ML estimates for materials that may not exist (not first-principles results):

ML-DFT (r2SCAN) run on Mg₁₀MnGa₂Sn₃Au₃ (space group Cmmm) finished: FM stabilisation energy against the most favourable competing order = -14 meV per magnetic atom
ML-DFT (r2SCAN) run on Sc₂IrRhSi₂ (space group P2₁/m) finished: FM stabilisation energy against the most favourable competing order = 1 meV per magnetic atom
ML-hybrid DFT (HSE06) run on Mg₄NiO₅ (space group I4̄) finished: FM stabilisation energy against the most favourable competing order = 0 meV per magnetic atom
ML-DFT (r2SCAN) run on LuYFe2C2 (space group P2/c) finished: FM stabilisation energy against the most favourable competing order = -139 meV per magnetic atom
ML-DFT (r2SCAN) run on Hf₂Ti₃V₅Mo₈ (space group Cmmm) finished: FM stabilisation energy against the most favourable competing order = -5 meV per magnetic atom
ML-DFT (r2SCAN) run on Sr₄Ni₃FeO₁₂ (space group C2/m) finished: FM stabilisation energy against the most favourable competing order = 2 meV per magnetic atom
ML-DFT (r2SCAN) run on Ag₂₄Se₇O₂₄(MoO₄) (space group P1) finished: FM stabilisation energy against the most favourable competing order = -1 meV per magnetic atom
ML-r2SCAN+U run on Dy₃CoO₆ (space group Cmc2₁) (remark: 4f moments left out) finished: FM stabilisation energy against the most favourable competing order = 0 meV per magnetic atom
ML-r2SCAN+U run on Ag₂Fe₂ZrO₅ (space group P6₃/mmc) finished: FM stabilisation energy against the most favourable competing order = -50 meV per magnetic atom
ML-DFT (r2SCAN) run on Mn₃Sb (space group P6₃/mmc) finished: FM stabilisation energy against the most favourable competing order = -67 meV per magnetic atom
ML-DFT (r2SCAN) run on LaCoNbSn (space group F4̄3m) finished: FM stabilisation energy against the most favourable competing order = 3 meV per magnetic atom
ML-DFT (r2SCAN) run on CeHf₂Fe₉ (space group R3m) finished: FM stabilisation energy against the most favourable competing order = 47 meV per magnetic atom
ML-r2SCAN+U run on Ni₂C₃O₈ (space group C2/c) finished: FM stabilisation energy against the most favourable competing order = -4 meV per magnetic atom
ML-DFT (r2SCAN) run on CaMnAs (space group P4/nmm) finished: FM stabilisation energy against the most favourable competing order = -330 meV per magnetic atom
ML-DFT (r2SCAN) run on Zr₃Mn₃Sn₄Te₃Pd₆ (space group I4mm) finished: FM stabilisation energy against the most favourable competing order = -20 meV per magnetic atom
ML-DFT (PBEsol) run on Hf8Fe3Ru4 (space group Pm-3m) finished: FM stabilisation energy against the most favourable competing order = -5 meV per magnetic atom